# Output of a DFT surrogate for possibly hypothetical materials (not calculations)

C$_{7}$In$_{3}$NO$_{4}$Zn in P$\bar{1}$; ML-r2SCAN+rVV10 shifted to the HSE06 gap; Δn(589 nm) 0.86
RaMg2Bi2 in Fddd; ML-r2SCAN+rVV10; ΔE(VB1–VB2) 0.029 eV
Ni$_{3}$SnS$_{5}$ in Pbca; ML-r2SCAN+rVV10; magnitude of the spin polarisation of the Fermi-level density of states 1.0 %
ζ-Fe2N-structured V$_{2}$C(111) with an Ir(001) overlayer; ML-r2SCAN+rVV10; interface distance d$_{int}$ 1.40 Å